{"formula": "Ba3GdIrO6", "sg": "R-3c", "xc": "ML-DFT (r2SCAN)", "hole effective mass [m0]": 4.6}
{"formula": "NaLa2As3SeI", "sg": "C2/m", "xc": "ML-r2SCAN+rVV10", "formation energy [eV per atom]": -1.41}
{"formula": "Tl2Ge2O7", "sg": "C2/m", "xc": "ML-DFT (r2SCAN)", "r2SCAN electronic dielectric constant": 4.49}
{"formula": "amorphous (ZrO2)0.455(HfO2)0.328(TiO2)0.159(Lu2O3)0.058", "xc": "ML-r2SCAN with HSE06's shift", "remark": "a learned potential made the glass; this method failed a lab check", "predicted Tauc optical gap [eV]": 4.45}
{"formula": "Sr3Bi2O", "sg": "Pbam", "case": "(011) surface", "xc": "ML-DFT (r2SCAN)", "ionization potential (IP) [eV]": 3.15}
{"formula": "KSbClF3", "sg": "Pbca", "xc": "ML-hybrid DFT (HSE06)", "predicted band gap [eV]": 5.61}
{"formula": "Sr2V4Cu2PO16", "sg": "Cm", "xc": "ML-hybrid DFT (HSE06)", "electronic dielectric constant": 4.38}
{"formula": "GaAs0.0625Sb0.9375/GaSb heterostructure, coherently strained to (001)-oriented InP", "xc": "ML-HSE06 + SOC", "remark": "this method failed a lab check", "ΔE_v (GaAs0.0625Sb0.9375 relative to GaSb) [eV]": -0.05}
{"formula": "In0.4375Al0.5625As/Cd0.375Mg0.625Se on Ge(110)", "xc": "ML-HSE06 + SOC", "remark": "this method failed a lab check", "ΔE_v (In0.4375Al0.5625As relative to Cd0.375Mg0.625Se) [eV]": 1.18}
{"formula": "bilayer MnTe2", "xc": "ML-r2SCAN+rVV10", "remark": "this method failed a lab check", "work of adhesion (W_ad) [J/m2]": 0.384}
{"formula": "K2TaVCu4Se8", "sg": "Fddd", "case": "Va_Se defect", "xc": "ML-DD-RSH-CAM", "remark": "further charges may be stable", "acceptor level (−/0) above E_v [eV]": 2.21}
{"formula": "RbGdW2O8", "sg": "R32", "case": "Va_W (q = 0) defect, μ_W at the W-rich limit", "xc": "ML-DFT (r2SCAN)", "formation enthalpy [eV]": 13.56}
{"formula": "Lu7Nb3O18", "sg": "P-1", "xc": "ML-r2SCANh", "electronic dielectric constant": 4.38}
{"formula": "Sr2Mg2Ge3Sb3F23", "sg": "P-1", "xc": "ML-DFT (r2SCAN)", "hole effective mass [m0]": 9.1}
{"formula": "Lu(CH3ON)2(HCO2)3", "sg": "C2", "xc": "ML-DFT (r2SCAN)", "remark": "without LO-TO splitting", "highest-frequency Γ mode without LO–TO splitting [cm-1]": 3522}
{"formula": "AgHf on amorphous ZrO2 with 4.5 O/nm² between them", "xc": "ML-DFT (r2SCAN)", "remark": "a learned potential made the glass", "ideal work of separation with unrelaxed surfaces [J/m2]": 3.98}